Predictions of a model fitted to DFT for materials that may not exist:

compound  method  remark  electron barrier [eV]
Ti5Te4(110) (I4/m)/Ba2ZrO4(001) (I4/mmm) contact  ML-r2SCAN+rVV10 with HSE06 band edges  this method failed a lab check  0.76